| compound | symmetry | method | conduction-band effective mass [m_e] |
|---|---|---|---|
| NpIn3Pb2BrCl9 | P63 | ML-r2SCAN+rVV10 | 14.4 |
| CaIn₂GeO₆ | R3, rhombohedral | ML-r²SCAN | 0.29 |
| C₁₂H₂₄N₃O₁₂Tb | R3, rhombohedral | ML-r2SCAN+rVV10 | 10.8 |
| Mg₂Be₂Mo₃W₃O₁₆ | P-1, triclinic | ML-r2SCAN+U | 7.1 |
| ScAlGaN₃ | P4₃32, cubic | ML-r²SCAN | 0.86 |
| C₁₄H₁₀N₄O₆Se | P1, triclinic | ML-r2SCAN+rVV10 | 6.9 |
| Rb₃Mn₂I₂Cl₅ | I4/mmm, tetragonal | ML-r2SCAN+U+rVV10 | 1.86 |
| RaSnF6 | R-3 | ML-r²SCAN | 0.60 |
| YAlPdPtO₇ | P1, triclinic | ML-r2SCAN+U | 2.31 |
| K₂TlScSe₄ | I-4, tetragonal | ML-r2SCAN+rVV10 | 0.65 |
| Rb₃MnO₄ | I-42m, tetragonal | ML-r2SCAN+U | 6.2 |
| Rb₈SiAs₈ | R-3m, rhombohedral | ML-r2SCAN+rVV10 | 1.07 |
| Si₂PoSeS₂ | P1, triclinic | ML-r²SCAN | 0.52 |
| PdPt3S4 | P42/m | ML-r²SCAN | 0.68 |
| La2YAuTe5 | Cmc21 | ML-r2SCAN+rVV10 | 0.44 |
| Cs₃CrH₆ | Fm-3m, cubic | ML-r²SCAN | 0.93 |
| Ag₄Au₄SeS₇ | P2₁/c, monoclinic | ML-r²SCAN | 0.49 |
| Ca₃MgSnHCl₁₀ | P2₁, monoclinic | ML-r2SCAN+rVV10 | 8.5 |
| C₅H₅NIBr | P-1, triclinic | ML-r2SCAN+rVV10 | 3.8 |
| Rb4MgBi2 | R-3m | ML-r2SCAN+rVV10 | 0.166 |
| K₂HgBr₃F | Amm2, orthorhombic | ML-r2SCAN+rVV10 | 0.53 |
| NaGeSi2As3 | P63/m | ML-r2SCAN+rVV10 | 0.43 |
| Ba₃TiVAsO₉ | Cc, monoclinic | ML-r2SCAN+U | 6.6 |
| CaErCrS₄ | Pca2₁, orthorhombic | ML-r²SCAN | 0.70 |